Surrogate-model predictions

Crystal & Functional & Remark & Ideal work of separation (W$_{sep}$) [J/m2] \\
\hline
Pb(111)/Mo-terminated SrMoO$_{3}$(001) interface & surrogate r2SCAN+rVV10 & this method has passed no lab check, and failed one on pairs that react & 1 \\